- Ni3Co5Fe3Ge9 [No. 216]: ML-r2SCAN abs. cross section per particle volume (small sphere in water, 700–1350 nm) 5.23 μm²/μm³
- Ni3PdLa [No. 10]: ML-r2SCAN abs. cross section per particle volume (small sphere in water, 700–1350 nm) 4.13 μm²/μm³
- FeYSe [No. 189]: ML-r2SCAN abs. cross section per particle volume (small sphere in water, 700–1350 nm) 5.98 μm²/μm³
- Mg6Y3La [No. 143]: ML-r2SCAN abs. cross section per particle volume (small sphere in water, 700–1350 nm) 5.33 μm²/μm³
- Al4MnTi [No. 191]: ML-r2SCAN abs. cross section per particle volume (small sphere in water, 700–1350 nm) 4.56 μm²/μm³
- La3Sc3Ge7Pt2 [P63/mcm]: ML-r2SCAN abs. cross section per particle volume (small sphere in water, 700–1350 nm) 4.99 μm²/μm³
- TcCa [No. 194]: ML-r2SCAN abs. cross section per particle volume (small sphere in water, 700–1350 nm) 6.59 μm²/μm³
- Mg8Bi4Pt2RhAu [F-43m]: ML-r2SCAN abs. cross section per particle volume (small sphere in water, 700–1350 nm) 5.83 μm²/μm³
- Mg4YSr [No. 216]: ML-r2SCAN abs. cross section per particle volume (small sphere in water, 700–1350 nm) 4.78 μm²/μm³
- Sc4OsAu3 [P4/mmm]: ML-r2SCAN abs. cross section per particle volume (small sphere in water, 700–1350 nm) 8.6 μm²/μm³
- NiRu5Ta6 [No. 51]: ML-r2SCAN abs. cross section per particle volume (small sphere in water, 700–1350 nm) 4.32 μm²/μm³
- Mg4NiRh3Ca2 [No. 115]: ML-r2SCAN abs. cross section per particle volume (small sphere in water, 700–1350 nm) 5.12 μm²/μm³
- Mg3La [No. 194]: ML-r2SCAN abs. cross section per particle volume (small sphere in water, 700–1350 nm) 4.89 μm²/μm³
- Ni6MgBe5 [No. 71]: ML-r2SCAN abs. cross section per particle volume (small sphere in water, 700–1350 nm) 5.15 μm²/μm³
- ZrMn2V2 [I4/mmm]: ML-r2SCAN abs. cross section per particle volume (small sphere in water, 700–1350 nm) 4.42 μm²/μm³
- C15 Ir2Nd: ML-r2SCAN abs. cross section per particle volume (small sphere in water, 700–1350 nm) 2.56 μm²/μm³
- Ho8Bi3O8Te [P63mc]: ML-r2SCAN abs. cross section per particle volume (small sphere in water, 700–1350 nm) 8.15 μm²/μm³
- WNiSrBa [No. 160]: ML-r²SCAN+rVV10 abs. cross section per particle volume (small sphere in water, 700–1350 nm) 7.68 μm²/μm³
- Ni4Zr2HfGe4 [No. 6]: ML-r2SCAN abs. cross section per particle volume (small sphere in water, 700–1350 nm) 4.27 μm²/μm³
- Rh4CoLa2Ge3 [No. 115]: ML-r2SCAN abs. cross section per particle volume (small sphere in water, 700–1350 nm) 5.27 μm²/μm³
- GaAgV4C2 [No. 187]: ML-r2SCAN abs. cross section per particle volume (small sphere in water, 700–1350 nm) 4.68 μm²/μm³
- Sr2Ir3GeSn4 [No. 115]: ML-r2SCAN abs. cross section per particle volume (small sphere in water, 700–1350 nm) 5.56 μm²/μm³
- MgPt4Zn8 [I4/mmm]: ML-r2SCAN abs. cross section per particle volume (small sphere in water, 700–1350 nm) 3.56 μm²/μm³
- Pt7SnHfLi3 [No. 194]: ML-r2SCAN abs. cross section per particle volume (small sphere in water, 700–1350 nm) 4.87 μm²/μm³